1. ZrTaC2 (I41/amd), (100) surface: ML-RPBE ΔE_O (RPBE) 0.0 eV
2. trigonal TiHfAlC (No. 164), (10$\bar{1}$0) facet: an ML model of the study of adsorption in HSE06+D4 (starting from r²SCAN's structures) E$_{ads}$(F) from HSE06+D4 -2.5 eV
3. cubic VRhGa$_2$ (No. 225), (111) facet: ML-RPBE ΔE_H (RPBE) -0.1 eV
4. monoclinic TaV$_2$Ga$_2$ (No. 12), (001) facet: an ML model of the study of adsorption in HSE06 (starting from r²SCAN's structures) HSE06 adsorption energy of S -2.1 eV
5. rhombohedral Ni$_2$O(O$_2$) (No. 166), (10$\bar{1}$7) facet: an ML model of the study of adsorption in HSE06 (starting from r²SCAN's structures) H$_2$O adsorption energy (HSE06) -0.8 eV
6. rhombohedral Mg$_2$InB$_2$ (No. 166), (0001) facet: ML-BEEF-vdW, on RPBE's structures BEEF-vdW-computed energy of adsorption for CO -0.3 eV
7. orthorhombic Dy$_2$MnSi (No. 51), (010) facet: an ML model of the study of adsorption in HSE06+D4 (starting from r²SCAN's structures) E$_{ads}$(H) from HSE06+D4 -1.0 eV
8. orthorhombic YCoAg (No. 62), (101) facet: ML-r²SCAN fluorine adsorption energy calculated with the r²SCAN functional -2.8 eV
9. cubic Hf$_{15}$N$_{16}$ (No. 229), (110) facet: an ML model of the study of adsorption in HSE06+D4 (starting from r²SCAN's structures) HSE06-D4 adsorption energy of OH -2.3 eV
10. Mg2Ge (P-62m), (20-21) surface: ML-RPBE ΔE_O (RPBE) -1.5 eV
11. Au2HfAl (Fm-3m), (110) surface: ML-BEEF-vdW, on RPBE's structures energy of adsorption E$_{ad}$ of hydrogen at the BEEF-vdW level -0.3 eV
12. orthorhombic Pd$_5$PtSn$_4$ (No. 71), (101) facet: ML-RPBE CH$_3$ adsorption energy (RPBE) 1.0 eV
13. cubic Ga$_{11}$Sc$_5$ (No. 221), (110) facet: ML-r²SCAN hydrogen adsorption energy calculated with the r²SCAN functional -0.4 eV
14. HgSe5 (Cmcm), (100) surface: an ML model of the study of adsorption in HSE06 (starting from r²SCAN's structures) HSE06 adsorption energy of O 2.3 eV
15. tetragonal ZrRu$_4$Ge$_2$ (No. 136), (110) facet: an ML model of the study of adsorption in HSE06 (starting from r²SCAN's structures) HSE06 adsorption energy of F -1.5 eV
16. orthorhombic Pd$_4$BiSe (No. 74), (001) facet: ML-RPBE ΔE_H (RPBE) 0.0 eV
17. tetragonal LaPd$_2$Pt (No. 123), (203) facet: an ML model of the study of adsorption in HSE06+D4 (starting from r²SCAN's structures) E$_{ads}$(H) from HSE06+D4 -0.9 eV
18. cubic CaAl$_2$O$_4$ (No. 227), (100) facet: an ML model of the study of adsorption in HSE06+D4 (starting from r²SCAN's structures) E$_{ads}$(H) from HSE06+D4 0.4 eV
19. monoclinic PuNi$_4$ (No. 12), (110) facet: ML-r²SCAN CO adsorption energy using the regularized-restored SCAN (r²SCAN) functional -2.3 eV
20. orthorhombic NiTe$_5$ (No. 63), (010) facet: an ML model of the study of adsorption in HSE06+D4 (starting from r²SCAN's structures) E$_{ads}$(H) from HSE06+D4 0.6 eV
21. hexagonal ZrCoSi (No. 189), (30$\bar{3}$1) facet: ML-r²SCAN oxygen adsorption energy calculated with the r²SCAN functional -2.5 eV
22. LuNpO4 (C2/c), (010) surface: an ML model of the study of adsorption in HSE06+D4 (starting from r²SCAN+rVV10's structures) HSE06-D4 adsorption energy of CO -0.3 eV
23. monoclinic Mg$_8$InGa$_2$ (No. 12), (113) facet: ML-RPBE ΔE_S (RPBE) -1.7 eV
24. hexagonal La$_2$ZnSi$_3$ (No. 187), (10$\bar{1}$0) facet: ML-RPBE CO adsorption energy (RPBE) -0.8 eV
25. monoclinic Li$_3$Sc$_{10}$Zn$_6$Au$_5$ (No. 12), (010) facet: ML-RPBE ΔE_S (RPBE) -3.2 eV
26. Sr2Pd3Ba3 (Immm), (116) surface: ML-BEEF-vdW, on RPBE's structures energy of adsorption E$_{ad}$ of hydrogen at the BEEF-vdW level -0.5 eV
27. trigonal Ni$_2$V$_5$Mo$_2$N$_6$ (No. 156), (0001) facet: an ML model of the study of adsorption in HSE06+D4 (starting from r²SCAN+rVV10's structures) E$_{ads}$(S) from HSE06+D4 -1.5 eV
28. tetragonal CO$_2$ (No. 136), (100) facet: ML-RPBE ΔE_H (RPBE) 1.6 eV
29. trigonal Hf$_3$V$_3$Pt$_{10}$ (No. 164), (11$\bar{2}$0) facet: ML-RPBE ΔE_H (RPBE) -0.6 eV
30. monoclinic AuTa$_2$S$_6$ (No. 12), (110) facet: ML-RPBE COOH adsorption energy (RPBE) -0.1 eV
31. La4Ni3Ir (Imm2), (010) surface: ML-r²SCAN hydrogen adsorption energy calculated with the r²SCAN functional -0.8 eV
32. cubic Ti$_3$Ge (No. 225), (210) facet: ML-r²SCAN fluorine adsorption energy calculated with the r²SCAN functional -2.8 eV